A fitted model's guesses (not simulated directly).

LaMgO6SrTa [#7], Li_{Mg}, in the growth that favours it most | ML-r2SCAN with HSE06 band edges (remark: further charges may be stable) | defect formation energy at the valence band maximum (q = -1) 2.60 eV
Fe2SiTi [#225], B_{Si}, in the growth that favours it most | ML-r2SCAN with HSE06 band edges (remark: further charges may be stable) | defect formation energy at the valence band maximum (q = -1) 3.07 eV
CuCdAlTe3 [Cm], Gd on Cu's site, in the growth that favours it most | ML-r2SCAN+rVV10 with HSE06 band edges (remark: further charges may be stable) | defect formation energy at the valence band maximum (q = -1) 5.04 eV
BaO3Te [#11], H_{i}, in the growth that favours it most | ML-r2SCAN with HSE06 band edges (remark: further charges may be stable) | defect formation energy at the valence band maximum (q = -1) 4.44 eV
leiteite (As2O4Zn), Ge_{O}, in the growth that favours it most | ML-r2SCAN+rVV10 with HSE06 band edges (remark: further charges may be stable) | defect formation energy at the valence band maximum (q = -1) 6.69 eV
Rh2S5Zr [#62], V_{Rh}, in the growth that favours it most | ML-r2SCAN with HSE06 band edges (remark: further charges may be stable) | defect formation energy at the valence band maximum (q = -1) 2.57 eV
tetragonal Y<sub>2</sub>Ba<sub>3</sub>O<sub>6</sub> [I4/mmm], substitutional manganese on the yttrium site, in the growth that favours it most | ML-r2SCAN with HSE06 band edges (remark: further charges may be stable) | defect formation energy at the valence band maximum (q = -1) 2.83 eV
Ag2CuGeS4 [#7], Sb_{Ge}, in the growth that favours it most | ML-r2SCAN with HSE06 band edges (remark: further charges may be stable) | defect formation energy at the valence band maximum (q = -1) 1.89 eV